Estimated by a model fitted to DFT

Compound, Case, Theory, Migration barrier [eV]
zinc-blende ZnTe, "vacancy-assisted diffusion of substitutional sulfur on tellurium sites, +2 charge state", ML-predicted HSE06, 1.46
bixbyite yttria, "interstitial selenium (Se_i) diffusion, +2 charge state", surrogate HSE06, 1.72
garnet Y3Al5O12, "interstitial beryllium (Be_i) diffusion, +2 charge state", ML-estimated r2SCAN, 0.9
zinc-blende boron arsenide, "interstitial tantalum (Ta_i) diffusion, +2 charge state", surrogate r2SCAN, 2.64